# ML estimates for known or invented materials

We ran ML-DFT (r2SCAN) on Ti2Zn13CdPd5 (P-3m1) and found that its universal anisotropy index is 1.44. When Ba$_{2}$InP$_{3}$Pt$_{8}$ (I-4m2) is calculated with ML-DFT (r2SCAN), the universal anisotropy index is 0.53. We ran ML-DFT (r2SCAN) on Ca$_{5}$Co$_{7}$As$_{2}$N$_{7}$ (P-62c) and found that its universal anisotropy index is 0.35. When NaSb (P2$_{1}$/c) is calculated with ML-r2SCAN+rVV10, the universal anisotropy index is 0.96. When Ba$_{4}$Y$_{7}$HoS$_{16}$ (P312) is calculated with ML-r2SCAN+rVV10, the universal anisotropy index is 0.30. When Ti8Nb3Rh7 (P4/mmm) is calculated with ML-DFT (r2SCAN), the universal anisotropy index is 0.64. When MnCo$_{2}$RuPt$_{2}$ (P4/mmm) is calculated with ML-DFT (r2SCAN), the universal anisotropy index is 0.72. When Ir$_{5}$Au$_{4}$Zn$_{4}$ (I4/m) is calculated with ML-DFT (r2SCAN), the universal anisotropy index is 1.12.